Calculated results with some random noise added

Within approximate DFT-HSE06, Be on Ga's site next to Si on Ga's site in zinc-blende GaAs (F-43m) is found to have a binding energy (positive if they attract) (between neutral defects) of 1.49 eV.